ML estimates for materials that may not exist (not first-principles results).

K2GeF6 [P-3m1], O on F's site by ML-HSE06 (remark: further charges may be stable) -> (+/0) charge transition level above the VBM 1.83 eV
tetragonal Li1 Na2 P1 Se4 [I4̄], (110) facet, from the bulk band edges by ML-HSE06 -> ionization energy 5.56 eV
film of Cu(001) on BaF₂(110) (fluorite type) by ML-r2SCAN+rVV10 with HSE06 band edges -> Schottky barrier Φ_n 3.67 eV
tetragonal Ga4 Ge1 Sb2 Te1 [I4̄2m], aluminum incorporated on the germanium sublattice (Al_Ge), at the chemical potential limit most favorable to the defect by ML-r2SCAN+rVV10 with HSE06 band edges (remark: further charges may be stable) -> formation energy with the Fermi level at midgap 0.07 eV
La4Y2In3P9 [Ibam], Zn on Y's site by ML-HSE06 (remark: further charges may be stable) -> acceptor ionization energy (0/-) 0.03 eV
trigonal Fe1 Po4 Ti1 [P3m1] by ML-r2SCAN+rVV10 -> estimated E_gap 0.00 eV
tetragonal Ag3 Ba1 Ga3 In3 Pt1 [P4/mmm] by ML-r²SCAN -> E_f -0.32 eV per atom
hexagonal In1 S1 [P6₃/mmc], interstitial hydrogen atom (Hᵢ) by an ML model of the study of a defect (r2SCAN+rVV10, against HSE06's band edges) (remark: further charges may be stable) -> ΔH_f of the defect at E_F = E_VBM + E_g/2 in its most favorable growth limit 1.52 eV
hexagonal C4 Mo1 Ti3 [P6₃/mmc], (101̄0) facet by ML-r²SCAN -> surface formation energy 2.54 J m-2
monoclinic Mg1 O3 Sn1 [P2₁/m] by ML-r2SCAN+U (remark: without LO-TO splitting) -> ω_max(Γ) 727 1/cm
orthorhombic F7 Ru1 Zn1 [Pma2], (110) facet by ML-r2SCAN+rVV10 -> ionization energy 9.10 eV
amorphous Co51Fe32Zr9Si8 by ML-r²SCAN (remark: a learned potential made the glass) -> density 7.86 g/cc
orthorhombic Co3 Pt1 [Pmm2] by ML-r²SCAN -> elastic shear modulus 95 GPa
trigonal Ca1 Hf1 O8 P2 [P3̄m1] by ML-r²SCAN -> m_h 3.11 mₑ
film of Be(0001) on LaOCl(001) (matlockite type) by ML-r2SCAN+rVV10 with HSE06 band edges -> Schottky barrier Φ_n 2.83 eV
monoclinic In1 S6 Sb3 [P2₁/m] by ML-HSE06+D3 -> E_f -0.37 eV per atom